Rough figures, taken from calculations and perturbed at random

boron nitride (BN) (F-43m), C_B–C_B by approximate HSE06 => (+/0) defect level above the top of the valence band 3.69 eV
ordered Hf0.5Zr0.5O2 (Pc), Vac_Zr–H_i, an ordered alloy by approximate HSE06 (remark: the host may rearrange around v_Zr–H_i(+1); the host may rearrange around v_Zr–H_i(0)) => (+/0) defect level above the top of the valence band 1.32 eV
monoclinic hafnium(IV) oxide, Si_Hf–Si_Hf by approximate HSE06 => (+/0) defect level above the top of the valence band 1.26 eV
zircon (ZrSiO4), F_O–Vac_Si by approximate HSE06 (remark: F_O–v_Si(+1) can rearrange into a lower defect; the host may rearrange around F_O–v_Si(+1); F_O–v_Si can rearrange into a lower defect) => (+/0) defect level above the top of the valence band 2.11 eV
rutile germanium(IV) oxide (P42/mnm), N_O–Si_Ge by approximate HSE06 (remark: N_O–Si_Ge(+4) has rearranged away from the named sites) => (4+/0) defect level above the top of the valence band 0.51 eV
magnesium monoxide (MgO) (Fm-3m), Ti_Mg–H_i by approximate HSE06 => (2+/+) defect level above the top of the valence band 3.74 eV
indium gallium zinc oxide (InGaZnO4) (P2/m), Li_Zn–N_O, an ordered alloy by approximate HSE06 => (3+/−) defect level above the top of the valence band 1.38 eV
wurtzite gallium mononitride, C_Ga–S_N by approximate HSE06 (remark: the host may rearrange around C_Ga–S_N(0)) => (+/0) defect level above the top of the valence band 3.25 eV
alpha-quartz silicon(IV) oxide (P3221), F_i–F_i by approximate HSE06 (remark: the host may rearrange around F_i–F_i(0)) => (0/2−) defect level above the top of the valence band 3.5 eV
4H-carborundum, N_C–Vac_C by approximate HSE06 => (0/−) defect level above the top of the valence band 2.07 eV
monoclinic zirconium(IV) oxide, Sc_Zr–Si_Zr by approximate HSE06 (remark: the host may rearrange around Sc_Zr–Si_Zr(+1); the host may rearrange around Sc_Zr–Si_Zr(+2)) => (2+/+) defect level above the top of the valence band 0.54 eV
β-gallium sesquioxide (C2/m), Hf_Ga–Vac_O by approximate HSE06 (remark: Hf_Ga–v_O(+3) has rearranged away from the named sites) => (3+/+) defect level above the top of the valence band 2.49 eV
diamond-cubic germanium (Fd-3m), Vac_Ge by approximate HSE06 => (2−/3−) defect level above the top of the valence band 0.49 eV
zinc blende indium monophosphide (F-43m), Se_P–Sn_In by approximate HSE06 => (2+/+) defect level above the top of the valence band 1.1 eV
corundum (aluminum(III) oxide), Ge_Al–Zn_Al by approximate HSE06 => (+/0) defect level above the top of the valence band 0.52 eV
Si2N2O (Cmc21), C on N's site next to a vacancy of N by approximate HSE06 (remark: C_N–v_N(+1) can rearrange into a lower defect; C_N–v_N can rearrange into a lower defect) => (2+/+) defect level above the top of the valence band 0.25 eV